Surrogate-model predictions

estimated HSE06 hybrid DFT run on monoclinic HfO2 (P21/c), I on O's site next to Sn on Hf's site finished: E_b for neutral pair from neutral constituents (energy cost of separating the pair) = 1.26 eV